sodium vanadium technetium sulfide (NaVTcS₃) (P1̄), temperature: 300; ML-DFT (r2SCAN); average lattice thermal conductivity κL at 300 K without isotope scattering (Boltzmann transport equation, r2SCAN): 3.15 W/(m K)
BiSbS₃ (P2₁/m), 300 K; ML-r²SCAN+rVV10; kL (no isotope scattering): 1.65 W/(m K)
Sr₄Mn₇Si₂P₆O₃₀ (Cm), 300 K; ML-r²SCAN+U; kL (no isotope scattering): 1.51 W/(m K)
hafnium zirconium oxide (Hf₂ZrO₆) (F222), 300 K; ML-r²SCAN+U; kL (no isotope scattering): 7.5 W/(m K)
Li₃AsSe₃ (P2₁3), 300 K; ML-r²SCAN+rVV10; kL (no isotope scattering): 0.68 W/(m K)
cesium magnesium oxide (Cs₂MgO₂) (Ibam), 300 K; ML-r²SCAN+rVV10; kL (no isotope scattering): 1.86 W/(m K)
Sc₂O₂Te (I4/mmm), 300 K; ML-DFT (r2SCAN); kL (no isotope scattering): 5.9 W/(m K)
LiCd2AlS4 (Pmn21), temperature: 300; ML-r²SCAN+rVV10; average lattice thermal conductivity κL at 300 K without isotope scattering (Boltzmann transport equation, r2SCAN): 5.4 W/(m K)
lanthanum chromium vanadium sulfide (LaCr₃VS₈) (R3m), 300 K; ML-r²SCAN+rVV10; kL (no isotope scattering): 2.67 W/(m K)
Ga₉Bi₆Te₁₀S₅ (C2/m), 300 K; ML-DFT (r2SCAN); kL (no isotope scattering): 1.61 W/(m K)
zinc manganese telluride (ZnMnTe₂) (P3m1), 300 K; ML-DFT (r2SCAN); kL (no isotope scattering): 9.2 W/(m K)
Mg₂GeSiN₄ (I4̄), 300 K; ML-DFT (r2SCAN); kL (no isotope scattering): 67 W/(m K)